pyrochlore erbium titanate, (111) surface plane
functional: ML-DFT (r2SCAN)
remark: 4f levels left out
VBM depth below vacuum: 6.48 eV

HfO$_2$ with a La$_3$Co metal gate
functional: ML-DFT (r2SCAN)
remark: a learned potential made the glass; this method failed a lab check
metal gate effective work function: 3.29 eV